Neural-network predictions for materials that may not exist:

compound & symmetry & system & functional & remark & result \\
\hline
Sc2AlCoSe6 & C2 & temperature: 300 & ML-r²SCAN & - & isotropic average of the lattice thermal conductivity tensor at 300 K without isotopic disorder (phonon Boltzmann equation, r2SCAN meta-GGA) 3.2 W/m-K \\
Ru$_{2}$TiGa & P4/mmm, #123 & - & ML-r²SCAN & - & plasma frequency 4.95 eV \\
Cu & P63/mmc & (20-21) surface & ML-r2SCAN+rVV10 & - & vacuum work function 4.74 eV \\
Cu4Zr7S16 & R3m & - & ML-r²SCAN & - & ΔH$_{f}$ -1.47 eV per atom \\
amorphous Se$_{61}$Ge$_{27}$Te$_{12}$ & - & - & ML-r2SCAN with HSE06's shift & a learned potential made the glass; this method failed a lab check & estimated Tauc gap 1.44 eV \\
amorphous Si$_{0.57}$Ge$_{0.3}$Zr$_{0.13}$O$_{2}$ & - & - & ML-r2SCAN with HSE06's shift & a learned potential made the glass; this method failed a lab check & estimated Tauc gap 5.95 eV \\
WHf/a-SiO$_{2}$ & - & - & ML-r²SCAN & a learned potential made the glass & work of separation with slabs frozen at the interface geometry 2.98 J/m2 \\
amorphous Se$_{85}$Zr$_{15}$ & - & - & ML-r2SCAN+rVV10 & a learned potential made the glass & density (d) 4.47 g cm⁻³ \\